Estimates, from a fitted model

For each compound: ML-estimated forbidden gap [eV]; ML-estimated enthalpy of formation [eV/atom]; ML-estimated average atomic volume [Å^3]; ML-estimated Young's modulus [gigapascals]
Na0.15Li0.85H2N = 4.24 -0.45 8.7 44.8
K7Er2GaCl16 = 5.84 -2.27 29 22.5
Nd1.53P0.47V2O6.94 = 1.58 -3.12 12.2 157
Mg0.7Ca0.3Se = 3.97 -1.73 22 90
Sr3Ba3Si8O22 = 6.65 -3.36 14.7 103
Gd3Co2O3F9 = 3.45 -3.35 12.8 110
Fe0.75Mo0.25P4 = 0.20 -0.39 14.3 289
Dy9S22Tm3W2 = 1.39 -2.00 21 103
K2InAgBr6 = 2.59 -1.33 32 22.0
N3SbZr = 1.86 -0.55 13.3 181
Cs2CrAg6Se7 = 0.69 -0.48 26 27.5
Gd0.4Sc1.6Se3 = 1.07 -1.92 24 84
Li6ZnO4 = 5.56 -2.04 9.0 145
Y1.8La0.2O3 = 5.74 -3.92 15.2 172
Cs2Ge(PSe3)2 (P21/c) = 1.89 -0.64 32 19.3
Rb0.8Cs0.2ClO4 = 7.78 -0.74 17.3 18.8